crystalline Ti3Ru on amorphous HfO2 with 2 O/nm² between them / ML-r2SCAN (remark: a learned potential made the glass; this method failed a lab check) / metal gate effective work function: 3.68 eV
a-HfO₂ with a W₃Sr metal gate / ML-r2SCAN (remark: a learned potential made the glass; this method failed a lab check) / metal gate effective work function: 3.26 eV